Machine-learning estimates, not calculations

Calculations on CuZn(110) on La-ended La2SiO5(010) (X1 oxyorthosilicate structure) with ML-r²SCAN+rVV10 (remark: this method failed a lab check: a work of adhesion's change between two substrates) yield a work of separation of 0.9 J/m².
Calculations on orthorhombic Y3Ge4(001)/monoclinic Pt5Se4(001) with ML-r²SCAN+rVV10 yield a work of separation of 1.8 J/m².
With ML-r²SCAN+rVV10, we obtain for hexagonal Ta2GaC(0001)/rhombohedral KPrTe2(0001) (remark: this method failed a lab check: work of separation) a work of separation of 0.6 J/m².
Calculations on P4/nmm BaHI(001) on R3m InSe(0001) with ML-r²SCAN+rVV10 yield a work of separation of 0.2 J/m².
With ML-r²SCAN+rVV10, we obtain for Au(001) on top of fluorite-type CoSi2(110) (remark: this method has passed no lab check, and failed one on pairs that react) a work of separation of 2.7 J/m².
Calculations on tetragonal Cr5B3(101)/rhombohedral CaCN2(01-12) with ML-r²SCAN+rVV10 (remark: this method failed a lab check: work of separation) yield a work of separation of 1.4 J/m².
With ML-r²SCAN+rVV10, we obtain for C2/m TaSb2(10-1) on P4/mmm PdHg(101) a work of separation of 1.3 J/m².
With ML-r²SCAN+rVV10, we obtain for hexagonal NbAu2(10-10)/trigonal Ta2C(0001) a work of separation of 5.2 J/m².
With ML-r²SCAN+rVV10, we obtain for monoclinic Ta2Te3(20-1)/B1 HoN(100) (remark: this method failed a lab check: work of separation) a work of separation of 0.5 J/m².
With ML-r²SCAN+rVV10, we obtain for Cu3Au-type NbIr3(111)/orthorhombic FeP2(010) (remark: this method failed a lab check: work of separation) a work of separation of 4.3 J/m².
Calculations on MAX-phase Zr2InN(0001)/tetragonal ZnCN2(110) with ML-r²SCAN+rVV10 (remark: this method failed a lab check: work of separation) yield a work of separation of 2.1 J/m².
With ML-r²SCAN+rVV10, we obtain for tetragonal Ta2Si(211)/cubic VH2(111) a work of separation of 3.4 J/m².